Estimates, from a fitted model

For each compound: ML-estimated high-frequency dielectric constant; ML-estimated Debye temperature [kelvins]; ML-estimated volume modulus [GPa]; ML-estimated band gap energy [electron volts]
Al6Cd2S11, 4.65 319 43.0 3.9
Al2BeS4, 5.6 531 94 4.2
KMgBr3 (Pm-3m), 2.99 207 24.2 6.4
BaPrGaO4, 3.96 386 114 4.7
Mn0.95Mg0.05O2, 8.2 650 184 1.1
tribarium diantimonide (Ba3Sb2), 10.0 158 29.4 0.8
CuRu4P12, 16.6 578 173 0.72
Al0.95Zn2Cr3In0.05S8, 7.3 378 94 1.9
CsNdHgCl6, 3.08 140 18.7 4.1
La2O6Se, 3.69 373 115 4.6
Li3As0.95Si0.05, 6.6 478 30.8 1.7
Rh2Se3, 23.1 302 119 0.53
Ba2MgSbN, 8.7 207 39.9 1.0
Co6O13, 8.4 407 56 1.1
Ca3Ni2F10, 2.10 479 86 6.1
MgMn2P2, 10.7 389 70 1.1